Provenance: each value below was estimated by a machine-learned model emulating the named method, and none was calculated or measured. Some random noise has been added.

If estimated r2SCAN is used for the Al_i defect at the junction of Er and Si(001) (remark: an idealized interface), the resulting interface segregation energy (lowest-energy interface site minus semiconductor bulk site) is -4.0 eV.
If estimated HSE06 is used for the first-neighbour pair formed by an extra Cu atom between lattice sites and the Pd_i defect in wurtzite BeO, the resulting binding energy (cost of moving the two defects far apart, all species neutral) is 1.68 eV.
In estimated HSE06, the trapping energy (energy released when the neutral cluster binds one more neutral interstitial) associated with the vacancy-dopant cluster BV in germanium after capturing one Cl atom in an interstitial position is 3.61 eV.
If you need the binding energy (neutral pair relative to its separate neutral parts, positive if bound) for bixbyite In2O3 containing an empty O lattice site and Cl occupying one O site as nearest neighbours, estimated HSE06 gives -0.8 eV.
With the estimated HSE06 functional, the complex binding energy (sum of the two neutral formation energies minus that of the neutral pair) for a single As atom replacing Si and substitutional W on the Si site side by side in silicon works out to 1.7 eV.
[estimated HSE06] The binding energy for the Hf-on-Ge substitution directly beside H at a site normally held by Si in SiGe (F-43m) (remark: all defects neutral) is 2.3 eV.
Estimated pair binding energy (energy of the isolated neutral defects minus that of the neutral pair) for an extra H atom between lattice sites with the Sb_B substitutional defect as its nearest neighbour in BAs (estimated HSE06): 0.70 eV.
Entry for a single B atom replacing Si at an interface site in the ScRh3/Si(110) stack (remark: an idealized interface): estimated r2SCAN segregation energy (best interface site versus semiconductor bulk, negative values favour pile-up) = about -0.40 eV.
Density functional theory with estimated HSE06 puts the binding energy (drop in energy from two distant neutral defects to one neutral pair) for interstitial F and one Nb atom in an interstitial position in adjacent positions in the SiGe, ordered as zinc blende (the real alloy is random) lattice at 1.4 eV.
The segregation energy (minimum dopant energy over interface sites minus its energy within the semiconductor) obtained with estimated r2SCAN for an interstitial Sc atom at the interface between K and Si(111) (remark: an idealized interface) is -2.50 eV.
Note that the estimated HSE06 pair stabilization energy (energy saved by combining two neutral defects into a neutral complex) for the nearest-neighbour pair of substitutional Ga on the Be site and an empty O lattice site in BeO is 1.4 eV.
Estimated r2SCAN | Cd(0001) in contact with B-ended aluminium diboride-type ScB2(11-21) across an interface containing 3.6e14 atoms/cm² of Mg (remark: not checked against measurements) | interfacial work of separation | 1.4 J/m2
At the estimated HSE06 level, the binding energy (drop in energy from two distant neutral defects to one neutral pair) for a pair of adjacent defects in bulk 2H-WSe2 comprising the Ag interstitial and Hf substituting for W is 1.8 eV.
The complex binding energy (sum of the two neutral formation energies minus that of the neutral pair) obtained with estimated HSE06 for the 1NN complex of one La atom in place of a host In atom with the H_O substitutional defect in bixbyite In2O3 is about 0.2 eV.
Estimated HSE06 predicts the complex binding energy (sum of the two neutral formation energies minus that of the neutral pair) for the Li_Si substitutional defect adjacent to interstitial O in orthorhombic Si2N2O to be 2.4 eV.
Estimated HSE06 pairing energy (isolated neutral defects minus neutral pair, positive if bound) for Re on the Al sublattice and interstitial Ta in adjacent positions in the Al2O3 (R-3c) lattice: 4.29 eV.
Our estimated HSE06 estimate of the defect-pair binding energy (all species neutral, positive for attraction) for an interstitial Ru atom adjacent to one Sb atom in place of a host Si atom in SiGe is 0.4 eV.
